Learned estimates of DFT results for possibly hypothetical materials

Task: estimate the ML-HSE06 result for ScMn2SbO6 (C2/c).
Answer: predicted band-gap energy 2.98 eV

Task: estimate the ML-HSE06 result for PtMgTh2O6 (P63/m).
Answer: predicted band-gap energy 3.12 eV

Q: What does ML-HSE06 give for MnTl2TeO6 (P-31c)?
A: The predicted band-gap energy is 2.15 eV.

Task: estimate the ML-HSE06 result for NiSr2O2Se2 (P-4m2).
Answer: predicted band-gap energy 0.00 eV

Q: What does ML-G0W0 with spin-orbit coupling give for Sn5Ag4Cd5Li6Te20 (I213)?
A: The predicted band-gap energy is 1.43 eV.

Q: What does ML-HSE06 give for Al2GaSc3ZnO10 (P2/m)?
A: The predicted band-gap energy is 4.76 eV.

Q: What does ML-HSE06 give for LaKP4O12 (P21)?
A: The predicted band-gap energy is 7.59 eV.

Task: estimate the ML-GW (G₀W₀@r²SCAN) result for Ni7O10 (P-43m).
Answer: predicted band-gap energy 0.72 eV

Q: What does ML-HSE06 with spin-orbit coupling give for BiAgS2 (Pnna)?
A: The predicted band-gap energy is 1.44 eV.

Task: estimate the ML-GW (G₀W₀@HSE06) result for AlWP3O12 (R-3).
Answer: predicted band-gap energy 5.47 eV

Task: estimate the ML-HSE06+D3 result for ZnCdKSbTe (Pnma).
Answer: predicted band-gap energy 0.93 eV

Q: What does ML-HSE06 give for Mg3K2Cs4Sb3H3S12 (I-4m2)?
A: The predicted band-gap energy is 3.48 eV.

Task: estimate the ML-HSE06 result for Nb3Al5O12 (P63/m).
Answer: predicted band-gap energy 2.25 eV

Q: What does ML-HSE06 give for K2PdS4C4N4 (P21/c)?
A: The predicted band-gap energy is 2.95 eV.

Task: estimate the ML-HSE06 result for NbDyO4 (R-3m) (remark: 4f levels left out).
Answer: predicted band-gap energy 5.32 eV

Task: estimate the ML-GW (G₀W₀@r²SCAN) result for Nb2BaCs2O7 (C2/m).
Answer: predicted band-gap energy 3.80 eV

Task: estimate the ML-G0W0 with spin-orbit coupling result for scheelite-type W2BiNaO8 (I-4).
Answer: predicted band-gap energy 4.52 eV

Task: estimate the ML-DD-r²SCANH with spin-orbit coupling result for B2HgGeTe2S2 (Fmm2).
Answer: predicted band-gap energy 0.76 eV

Q: What does ML-HSE06 give for HfScMgS4 (Imma)?
A: The predicted band-gap energy is 0.00 eV.

Task: estimate the ML-HSE06 result for Hf7ZrC16N32 (C2).
Answer: predicted band-gap energy 3.62 eV

Task: estimate the ML-HSE06 result for Ag2S3O6 (C2/c).
Answer: predicted band-gap energy 3.69 eV

Task: estimate the ML-HSE06 result for Ga2TeS2 (I41md).
Answer: predicted band-gap energy 3.07 eV

Task: estimate the ML-HSE06 result for WYBa2O6 (C2/m).
Answer: predicted band-gap energy 0.98 eV

Task: estimate the ML-HSE06 result for LaMgZnNbN4 (P21/m).
Answer: predicted band-gap energy 2.96 eV